# A fitted model's guesses for materials that may not exist (not simulated directly)

Q: What does ML-DFT-r2SCAN give for CoGe6Pd6Au9 (space group P-1)?
A: The transport spin polarization Pt is 22 %.

Task: estimate the ML-r²SCAN+rVV10 result for BiPdSi2 (space group P4/nmm).
Answer: reflectivity (650 nm) 63 %

Q: What does ML-DFT-r2SCAN give for PtPd4 (space group P4/nbm)?
A: The absorptive part ε2 of the interband dielectric function averaged from 800 to 2500 nm is 50.

Q: What does ML-r²SCAN+rVV10 shifted to the HSE06 gap give for TlGaSe2 (thallium gallium selenide) (space group I4/mcm)?
A: The ideal solar cell efficiency for a 0.5 μm thick absorber with direct absorption only is 12 %.

Q: What does ML-HSE06+SOC give for AlAs0.3125Sb0.6875/In0.75Ga0.25As0.625P0.375 on InP(110)?
A: The estimated band gap Eg of the second layer is 0.8 eV.

Task: estimate the ML-DFT-r2SCAN result for Nd3Al2PO10 (space group Cmc2_1).
Answer: sum of IR intensities 12862 km/mol

Task: estimate the ML-DFT-r2SCAN result for the (111) surface of Lu3ScO6 (space group Ia-3).
Answer: isotropic surface stress f (tensile positive) 1.1 N/m

Q: What does ML-DFT-r2SCAN give for Sr3Ca6Nb13In9 (space group P4/mbm)?
A: The resistivity–mean free path product (ρλ) is 36 ×10⁻¹⁶ Ω m².

Q: What does ML-DFT-r2SCAN give for Ta5Mg4In (space group P4/mmm)?
A: The Fermi-level density of states is 0.55 per eV per atom.

Q: What does ML-DFT-HSE06 give for Ba3SrLa4Se10 (space group P4_2/nmc)?
A: The estimated band gap including spin-orbit coupling is 2.1 eV.

Q: What does ML-DFT-r2SCAN give for YZrNbB6 (space group R3m)?
A: The crystal density is 6.0 g/cc.

Q: What does ML-DFT-r2SCAN give for BiGaSe (space group Pnma)?
A: The pressure coefficient of the band gap dE_g/dP is -88 meV/GPa.

Task: estimate the ML-r²SCAN shifted to the HSE06 gap result for NaCe3SiS7 (space group P63).
Answer: real part of the refractive index at 589 nm with the electric field perpendicular to c 2.4

Task: estimate the ML-HSE06+D3 result for Na2PtO3 (space group R3m).
Answer: estimated Eg^dir 3.5 eV

Q: What does ML-DFT-r2SCAN give for Mg2ZrIn3 (space group I4_122)?
A: The hyperbolic bandwidth is 0.00 eV.

Task: estimate the ML-r²SCAN+rVV10 result for Pb(111)/Li2O(111).
Answer: film–substrate separation 2.9 Å